ML-r2SCAN with HSE06 band edges gives Zr3Cu4Si2 on β-Ga2O3(-201) (remark: this method failed a lab check) a Schottky barrier to the conduction band of -0.19 eV.
ML-r²SCAN predicts that Ta4CuSi (I422) has a shear modulus μ of 134 GPa.
ML-r2SCAN+rVV10 gives bilayer VRuS4 (remark: this method failed a lab check) a work of separation of 0.378 J m-2.
ML-r²SCAN predicts that Cd solute in Ir at 400 K has a ΔG_seg at grain boundaries of -0.85 eV.
ML-r²SCAN gives a dilute V impurity in face-centered cubic Rh an impurity solution energy relative to its pure element of -1.73 eV.
ML-r²SCAN predicts that N5Ge2Si2 (Cmce) has an estimated VBM–CBM gap of 0.27 eV.
ML-r²SCAN predicts that Gd3ScO6 (Ia-3) has a low-frequency dielectric constant of 15.8.
ML-r²SCAN predicts that the interchange of one B atom and one Ge atom in trigonal BCo₂Ge₂ (P3̄m1) (charge: 0) has a close anti-site pair energy of 2.36 eV.
ML-r2SCAN+rVV10 with HSE06 band edges predicts that the LaScO₃(100) [Pnma]/Bi₂Te₂S(0001) [R3̄m] heterointerface has a VBM of LaScO₃ relative to Bi₂Te₂S of -1.60 eV.
ML-r²SCAN gives CdMo on amorphous SiO2 (remark: a learned potential made the glass) a W_sep (unrelaxed) of 0.22 J m-2.
ML-r²SCAN predicts that the (001) surface of Zr4Nb3VC4N4 (P4mm) has a work function of 2.76 eV.
ML-r2SCAN with HSE06's shift gives non-crystalline Si₀.₃₅Zn₀.₃₄Zr₀.₃₁O₁.₆₆ (remark: a learned potential made the glass; this method failed a lab check) an estimated Eg (Tauc) of 5.26 eV.
ML-r2SCAN+rVV10 with HSE06 band edges gives Fm-3m Al(100) on P4/nmm NdSF(001) (remark: this method failed a lab check; 4f levels left out) a Schottky barrier to the conduction band of -0.24 eV.
ML-r²SCAN predicts that non-crystalline In₀.₄₁Sn₀.₂₆Si₀.₂₁W₀.₁₂O₁.₉₁₅ (remark: a learned potential made the glass) has a low-frequency dielectric constant of 12.5.
ML-r²SCAN predicts that orthorhombic AgBa (Cmcm) has a room-temperature resistivity of 32.2 μΩ·cm.
ML-r²SCAN predicts that a hexagonal Hf₅Sb₃(112̄1) slab (P6₃/mcm) has a work function of 3.91 eV.